# Output of a DFT surrogate for materials that may not exist

[ML-r²SCAN+rVV10] ML WSSe (Se side down) supported on TaN (100): work per unit area to rigidly separate the interface = 1.01 J/m^2
[ML-r²SCAN+D3] amorphous AsSbSe (atomic ratio As:Sb:Se = 32:7:61) (remark: a learned potential made the glass): energy of formation (E_form) = -0.04 eV per atom